Machine-learning estimates for real and hypothetical materials

1L ZrSe2 supported on ZrSiTe by ML-r²SCAN+rVV10 → unrelaxed W_sep 0.3 J m-2
monolayer arsenene on Y(0001) by ML-r²SCAN+rVV10 → unrelaxed W_sep 4.0 J m-2
monolayer MoSSe (S side down) on VN(100) by ML-r²SCAN+rVV10 → unrelaxed W_sep 0.7 J m-2
monolayer MoSi2N4 on As(01-12) by ML-r²SCAN+rVV10 → unrelaxed W_sep 0.3 J m-2
1L GeSe supported on Cu(111) by ML-r²SCAN+rVV10 → unrelaxed W_sep 1.2 J m-2
monolayer BiOBr on TaSe2 by ML-r²SCAN+rVV10 → unrelaxed W_sep 0.2 J m-2
monolayer GeS on ZrN(100) by ML-r²SCAN+rVV10 → unrelaxed W_sep 1.4 J m-2
1L BiOCl supported on TaC(100) by ML-r²SCAN+rVV10 → unrelaxed W_sep 0.5 J m-2
1L HfS2 supported on Zn(0001) by ML-r²SCAN+rVV10 → unrelaxed W_sep 0.5 J m-2
1L α-In2Se3 (octahedral In down) supported on Ni(100) by ML-r²SCAN+rVV10 → unrelaxed W_sep 4.3 J m-2
1L antimonene supported on TiSe2 by ML-r²SCAN+rVV10 → unrelaxed W_sep 0.3 J m-2
1L phosphorene supported on As(0001) by ML-r²SCAN+rVV10 → unrelaxed W_sep 0.3 J m-2
1L SnSe2 supported on Nb2CS2 by ML-r²SCAN+rVV10 → unrelaxed W_sep 0.3 J m-2
monolayer MoSe2 on Pt(111) by ML-r²SCAN+rVV10 → unrelaxed W_sep 1.1 J m-2
1L Bi2Te3 supported on Sn(100) by ML-r²SCAN+rVV10 → unrelaxed W_sep 0.4 J m-2
1L α-In2Se3 (octahedral In down) supported on PdBi2 by ML-r²SCAN+rVV10 → unrelaxed W_sep 0.5 J m-2